Ti₁₃Ta₁₁C₁₂H₆₄ glass (at.%, ρ = 1.831 g/cm³) by ML-r2SCAN+rVV10 (remark: a learned potential made the glass) -> elastic modulus 106 GPa
ScH₂ contact on Ge (110) by ML-r2SCAN with HSE06 band edges (remark: this method failed a lab check) -> ΦBn 0.51 eV
CrThN2 (space group P4/mmm) by ML-r2SCAN -> bulk resistivity at room temperature 31.3 uOhm cm
Ba12La9Y8Au2O47 (space group Amm2) by ML-r2SCAN -> estimated band gap 0.40 eV
Nb4W3Mo (space group Pmmm), (102) surface by ML-r2SCAN -> work function Φ 3.97 eV
Ge₂₄As₃₉Te₂₂Se₁₅ glass (at.%) by ML-r2SCAN+rVV10 (remark: a learned potential made the glass) -> elastic modulus 25.4 GPa
Si₈Sb₆Te₆₂Se₂₄ glass (at.%) by an ML model of a learned potential -> ρ_mass 5.14 g/cc
Mg₂HgTe₃ (space group Cc), gadolinium at the tellurium position (Gd_Te) by ML-r2SCAN+rVV10 with HSE06 band edges (remark: further charges may be stable; 4f levels left out) -> (0/-) acceptor level above the valence band 1.45 eV
Y₂RhGa₈ (space group P4/mmm), Rh–Y antisite pair, charge: 0 by ML-r2SCAN -> formation energy of a close antisite pair 2.58 eV
InGaAs (75% In)/GaAsSb (68.75% Sb) heterostructure grown on InP(110) by ML-HSE06+SOC (remark: this method failed a lab check) -> Ev(In₀.₇₅Ga₀.₂₅As) - Ev(GaAs₀.₃₁₂₅Sb₀.₆₈₇₅) -0.49 eV
ZnO–In₂O₃–WO₃ glass (80 mol% ZnO, 8.1 mol% In₂O₃, 11.9 mol% WO₃) by ML-r2SCAN (remark: a learned potential made the glass) -> static relative permittivity εr 15.0
K2NiPd2S4 (space group Fmmm) by ML-r2SCAN -> mh 2.79 m₀
PbCuTeF (space group P4/nmm), fluorine antisite on the tellurium site (F_Te), under the most favorable growth conditions for the defect by ML-r2SCAN with HSE06 band edges (remark: further charges may be stable) -> formation energy (EF = Eg/2) 1.47 eV
Zr₂₉Ge₂Se₆₉ glass (at.%) by ML-r2SCAN with HSE06's shift (remark: a learned potential made the glass; this method failed a lab check) -> estimated Tauc band gap 1.81 eV
Cs₃CuWS₅ (space group Pnma) by ML-r2SCAN+rVV10 -> mh 5.1 m₀
Tl₂ZnTe₂ (space group C2/c) by ML-r2SCAN and r2SCAN+rVV10 -> ε(0) 30.3
La₂O₃–SiO₂–Al₂O₃ glass (35.8 mol% La₂O₃, 50.7 mol% SiO₂, 13.4 mol% Al₂O₃) by ML-r2SCAN with HSE06's shift (remark: a learned potential made the glass; this method failed a lab check) -> estimated Tauc band gap 6.12 eV
Fm-3m PbS(100) on F-43m BeS(110) by ML-r2SCAN+rVV10 (remark: this method failed a lab check) -> work per unit area to separate the interface into two free surfaces 0.31 J m⁻²
ScCoS₃ (space group Pnma), (100) facet, from the bulk band edges by ML-HSE06 -> ionization potential 6.33 eV
Sr₃Au₄As₂ (space group C2/m), (001) facet by ML-r2SCAN+rVV10 -> γ_surf 0.93 J m⁻²
Si₁₉As₁₂Te₆₉ glass (at.%) by ML-r2SCAN+D3 (remark: a learned potential made the glass) -> form. energy 0.06 eV/atom
Pm-3m Ba3SnO(100) on I4/mmm Sr2ZnN2(001) by ML-r2SCAN+rVV10 with HSE06 band edges (remark: this method failed a lab check) -> ΦBn 0.62 eV
MgCu4ZnGa2 (space group P4/mmm) by ML-r2SCAN -> estimated band gap 0.00 eV
Ba₃Ca₄O₇ (space group Immm), (100) facet, from the bulk band edges by ML-r2SCAN -> ionization potential 3.33 eV